Estimates, from a fitted model

Table. ML-estimated heat of formation [eV/atom].
Cd₃YOF₇, -2.89
Sr14Si19, -0.46
CoNaCs₂Cl₆, -1.81
CuI₂, -0.23
Zn₀.₇₅Ca₀.₂₅S, -1.32
ZnKN, -0.19
RuZnSr₃O₆, -2.43
Hf5Si3, -0.85